O migration by the vacancy mechanism in RbKCdO2 (I4mm) (charge: -2, path: the easiest) was studied in ML-r²SCAN on a learned potential's paths, where its activation barrier for hopping equals 0.62 eV. Within ML-r²SCAN on a learned potential's paths, diffusion of interstitial Ca in tetragonal Ca3 O7 Ti2 (I4/mmm, tetragonal) (ion charge: 2, path: the easiest) is found to have an activation barrier for hopping of 0.91 eV. Within ML-HSE06 on a learned potential's paths, P migration by the vacancy mechanism in Fe2PS3 (P21) (charge: 2, path: the easiest) is found to have an activation barrier for hopping of 1.96 eV. V migration by the vacancy mechanism in Mg3CdV2F12 (Cmm2) (charge: 1, path: the easiest) was studied in ML-r²SCAN+U on a learned potential's paths, where its activation barrier for hopping equals 1.64 eV.